The numbers that follow are not calculations or measurements: all are machine-learned estimates of what the specified method would give. Some random noise has been added.

The value we adopt for the ML-predicted HSE06 binding energy (positive if they attract) (between neutral defects) of a pair made of substitutional F on the O site and interstitial Au (F_O–Au_i) in hafnon (hafnium silicate) is 2.5 eV.
With ML-predicted r2SCAN, the relaxed work of separation (impurity left on the energetically preferred surface) for a layer of aluminum(001) on a substrate of C54-structured titanium disilicide (111) with 5.9e14 atoms/cm² of B sandwiched between them (remark: not checked against measurements) is about 1.9 J m-2.
This section concerns the N_{O}-Pd_{i} associate in quartz-type germania, whose pairing energy (neutral pair from neutral constituents, isolated defects minus complex) in ML-predicted HSE06 is 4.1 eV.
We report the ML-predicted HSE06 binding energy of the complex for neutral pair from neutral constituents (> 0 is attractive) for Ag on Ge's site next to Fe on Ge's site in diamond-cubic Ge (Fd-3m) as about 0.36 eV.
